Surrogate-model predictions

According to surrogate HSE, Ta on Hf's site next to interstitial vanadium (V, which isn't a vacancy) in HfO2 (space group Pca21) (remark: shallow levels aren't counted) has a trap level Et − Ev (5-/6-) of 5.9 eV.

According to estimated HSE06, the Re_Zr substitutional defect directly beside F occupying one O site in monoclinic ZrO2 (space group P21/c) (remark: shallow levels aren't counted) has a +2/+1 level, VBM-referenced of 3.43 eV.